# Properties predicted by machine learning for materials that may not exist (not simulated directly)

With ML-DFT-r2SCAN, we obtain for glassy Si-Al-Ta-O (cation ratio Si:Al:Ta = 49:47:4) (remark: a learned potential made the glass) an energy of formation of -2.99 eV atom⁻¹.
Calculations on amorphous Si68Mg19Ga13 oxide with ML-DFT-r2SCAN (remark: a learned potential made the glass) yield an energy of formation of -2.84 eV atom⁻¹.
Calculations on glassy Si0.82Ta0.12Mg0.06O1.69N0.21 with ML-DFT-r2SCAN (remark: a learned potential made the glass) yield an energy of formation of -2.66 eV atom⁻¹.
With ML-r²SCAN+D3, we obtain for glassy germanium-silicon-selenium-sulfur (38 at.% Ge, 9 at.% Si, 9 at.% Se and 44 at.% S) (remark: a learned potential made the glass) an energy of formation of -0.26 eV atom⁻¹.
With ML-r²SCAN+D3, we obtain for amorphous As16Si12S50Se22 (remark: a learned potential made the glass) an energy of formation of -0.21 eV atom⁻¹.
With ML-r²SCAN+D3, we obtain for glassy silicon-antimony-sulfur (15 at.% Si, 10 at.% Sb and 75 at.% S) (remark: a learned potential made the glass) an energy of formation of -0.30 eV atom⁻¹.
With ML-DFT-r2SCAN, we obtain for amorphous Ti61Mg39 oxynitride with 37% N (remark: a learned potential made the glass) an energy of formation of -2.14 eV atom⁻¹.
With ML-DFT-r2SCAN, we obtain for amorphous S oxynitride with 5% N (remark: a learned potential made the glass) an energy of formation of -1.89 eV atom⁻¹.
With ML-DFT-r2SCAN, we obtain for glassy Ge30.1Ti5.3O52.3N12.3 (remark: a learned potential made the glass) an energy of formation of -1.90 eV atom⁻¹.
Calculations on amorphous Ge9Sb7S84 with ML-r²SCAN+D3 (remark: a learned potential made the glass) yield an energy of formation of -0.05 eV atom⁻¹.
Calculations on glassy germanium-antimony-tellurium-selenium (28 at.% Ge, 31 at.% Sb, 3 at.% Te and 38 at.% Se) with ML-r²SCAN+D3 (remark: a learned potential made the glass) yield an energy of formation of -0.06 eV atom⁻¹.
Calculations on glassy germanium-silicon-tellurium (24 at.% Ge, 17 at.% Si and 59 at.% Te) with ML-r²SCAN+D3 (remark: a learned potential made the glass) yield an energy of formation of 0.05 eV atom⁻¹.